- Zn2Si2AgBi2Au12 (P1, no. 1): ML-r²SCAN spectral reflectance R(λ) at 450 nm 63 %
- Al5Ir4W (P4/mmm, no. 123): ML-r²SCAN spectral reflectance R(λ) at 450 nm 43 %